Machine-learning estimates, not calculations

When Pt2Si(100) (I4/mmm) on FePt(101) (P4/mmm) is calculated with ML-predicted r²SCAN+rVV10, the W_sep is 3.25 J/m².

We ran ML-predicted r²SCAN+rVV10 on Ta5B6(111) (Cmmm) on Nb5B6(010) (Cmmm) and found that its W_sep is 5.4 J/m².

We ran ML-predicted r²SCAN+rVV10 on TiIr3(100) (Pm-3m) on Ca(100) (Fm-3m) and found that its W_sep is 3.23 J/m².

When ThN(100) (Fm-3m) on SrH2(100) (Pnma) is calculated with ML-predicted r²SCAN+rVV10 (remark: this method failed a lab check: work of separation), the W_sep is 1.24 J/m².

We ran ML-predicted r²SCAN+rVV10 on B6O(10-11) (R-3m) on NbBO4(110) (I41/amd) and found that its W_sep is 3.31 J/m².

We ran ML-predicted r²SCAN+rVV10 on ZrH2(101) (I4/mmm) on GaSe(0001) (P-6m2) (remark: this method failed a lab check: work of separation) and found that its W_sep is 0.38 J/m².

We ran ML-predicted r²SCAN+rVV10 on AuSn(10-10) (P63/mmc) on NbN(100) (Fm-3m) and found that its W_sep is 1.13 J/m².

We ran ML-predicted r²SCAN+rVV10 on ScPt(111) (Pm-3m) on TiAl(001) (P4/mmm) and found that its W_sep is 3.71 J/m².

When TeO2(100) (P41212) on BaTe3(100) (P-421m) is calculated with ML-predicted r²SCAN+rVV10, the W_sep is 0.29 J/m².

We ran ML-predicted r²SCAN+rVV10 on P-3m1 Ti2O(0001) on Fm-3m ThN(100) and found that its W_sep is 2.91 J/m².

We ran ML-predicted r²SCAN+rVV10 on Ta2C(0001) (P-3m1) on NiO(100) (Fm-3m) (remark: this method failed a lab check: work of separation) and found that its W_sep is 1.51 J/m².

We ran ML-predicted r²SCAN+rVV10 on P6/mmm YB2(10-11) on Pnma SrH2(011) (remark: this method failed a lab check: work of separation) and found that its W_sep is 1.28 J/m².